Estimated by a model fitted to DFT

According to ML-estimated r2SCAN+rVV10, an Ir(111)/CoSi2(111) stack (remark: this method has passed no lab check, and failed one on pairs that react) has a work of interfacial separation per unit area of 4.43 J/m^2.